# Approximate values from a learned model for known or invented materials

Within ML-HSE06, Ni(Mo) in MoN2 (molybdenum dinitride) (space group Fd-3m) (remark: further charges may be stable) is found to have an E(0/-) - E_VBM of 0.53 eV.

Within ML-DD-RSH-CAM, V(Zn) in MgZnTeO (space group R3m) (remark: further charges may be stable) is found to have an E(0/-) - E_VBM of 0.34 eV.

Within ML-DD-RSH-CAM, V(Sn) in Mg15BeSn16P32 (space group P-4) (remark: further charges may be stable) is found to have an E(0/-) - E_VBM of 2.04 eV.

Within ML-HSE06, Ni on Sn's site in Zn2SnSiP4 (space group I-4) (remark: further charges may be stable) is found to have an E(0/-) - E_VBM of 0.37 eV.

Within ML-r2SCAN+rVV10 with HSE06 band edges, Te(Sb) in Ag3SbSe4 (space group Pmn2_1) (remark: further charges may be stable) is found to have an E(0/-) - E_VBM of 0.61 eV.

Within ML-HSE06, V(P) in LaAsP4 (space group P2_1/m) (remark: further charges may be stable) is found to have an E(0/-) - E_VBM of 0.55 eV.

Er(Zr) in ZrOS (zirconium oxide sulfide) (space group P2_13) was studied in ML-r2SCAN with HSE06 band edges (remark: further charges may be stable; 4f levels left out), where its E(0/-) - E_VBM equals 0.25 eV.

Be on Mn's site in CaMnBeP2 (space group P21/m) was studied in ML-r2SCAN with HSE06 band edges (remark: further charges may be stable), where its E(0/-) - E_VBM equals 0.81 eV.

V(O) in NaPtO2 (space group P2/m) was studied in ML-r2SCAN with HSE06 band edges (remark: further charges may be stable), where its E(0/-) - E_VBM equals 1.42 eV.

Within ML-r2SCAN with HSE06 band edges, Pd vacancy in Na6PdGe2S8 (space group P-1) (remark: further charges may be stable) is found to have an E(0/-) - E_VBM of 1.11 eV.

Within ML-HSE06, Cl(O) in Ta2VO6 (space group Pbcn) (remark: further charges may be stable) is found to have an E(0/-) - E_VBM of 2.06 eV.

Te(P) in Al5P3Te3 (space group P6_3) was studied in ML-HSE06 (remark: further charges may be stable), where its E(0/-) - E_VBM equals 1.61 eV.

Ca vacancy in CaBe8N6 (space group I4/mmm) was studied in ML-r2SCAN with HSE06 band edges (remark: further charges may be stable), where its E(0/-) - E_VBM equals 0.46 eV.

Li on Mg's site in Mg2SnSiAs4 (space group I-4) was studied in ML-r2SCAN with HSE06 band edges (remark: further charges may be stable), where its E(0/-) - E_VBM equals 0.09 eV.

Within ML-HSE06, N on Te's site in BiSbTe3 (space group R3m) (remark: further charges may be stable) is found to have an E(0/-) - E_VBM of 0.00 eV.

S vacancy in Ca4As2S (space group Fd-3m) was studied in ML-r2SCAN+rVV10 with HSE06 band edges (remark: further charges may be stable), where its E(0/-) - E_VBM equals 2.23 eV.

Within ML-DD-RSH-CAM, V(F) in K4ZnF6 (space group R-3c) (remark: further charges may be stable) is found to have an E(0/-) - E_VBM of 9.34 eV.

Within ML-HSE06, As on Sn's site in Zn2SnO4 (space group Cmmm) (remark: further charges may be stable) is found to have an E(0/-) - E_VBM of 2.69 eV.

Within ML-r2SCAN with HSE06 band edges, N(O) in celsian (barium aluminum silicate) (remark: further charges may be stable) is found to have an E(0/-) - E_VBM of 3.23 eV.

C on Se's site in CaB2Se4 (space group Cc) was studied in ML-HSE06 (remark: further charges may be stable), where its E(0/-) - E_VBM equals 1.12 eV.

Within ML-r2SCAN with HSE06 band edges, Ag(Zn) in wurtzite-stannite Ag2ZnGeS4 (remark: further charges may be stable) is found to have an E(0/-) - E_VBM of 0.29 eV.

Within ML-r2SCAN+rVV10 with HSE06 band edges, H(i) in Cu3TaSe4 (copper tantalum selenide) (space group P-43m) (remark: further charges may be stable) is found to have an E(0/-) - E_VBM of 1.36 eV.

Within ML-HSE06, Sn(As) in SrZn2As2 (space group P-3m1) (remark: further charges may be stable) is found to have an E(0/-) - E_VBM of 0.18 eV.

V(S) in AgMg2InS4 (space group I-42m) was studied in ML-HSE06 (remark: further charges may be stable), where its E(0/-) - E_VBM equals 2.93 eV.

Sb(Te) in Cd3Te2Se (space group Cc) was studied in ML-r2SCAN+rVV10 with HSE06 band edges (remark: further charges may be stable), where its E(0/-) - E_VBM equals 0.45 eV.

Within ML-r2SCAN+rVV10 with HSE06 band edges, N(O) in PdSeO3 (palladium(II) selenite) (space group C2/m) (remark: further charges may be stable) is found to have an E(0/-) - E_VBM of 1.76 eV.

Within ML-HSE06, As on O's site in Mg2V2O7 (space group C2/c) (remark: further charges may be stable) is found to have an E(0/-) - E_VBM of 3.36 eV.

Mn(Hf) in SrHfO3 (strontium hafnium oxide) (space group Pnma) was studied in ML-r2SCAN with HSE06 band edges (remark: further charges may be stable), where its E(0/-) - E_VBM equals 2.68 eV.

Li(Cd) in CdGaON (space group Pca2_1) was studied in ML-r2SCAN with HSE06 band edges (remark: further charges may be stable), where its E(0/-) - E_VBM equals 0.85 eV.

V(Te) in SbTe4N7O24 (space group Pnma) was studied in ML-r2SCAN+rVV10 with HSE06 band edges (remark: further charges may be stable), where its E(0/-) - E_VBM equals 1.52 eV.

Sr on N's site in ScWN3 (space group P21/m) was studied in ML-HSE06 (remark: further charges may be stable), where its E(0/-) - E_VBM equals 2.25 eV.

Zn(Pt) in PtS (platinum monosulfide) (space group P4_2/mmc) was studied in ML-HSE06 (remark: further charges may be stable), where its E(0/-) - E_VBM equals 1.68 eV.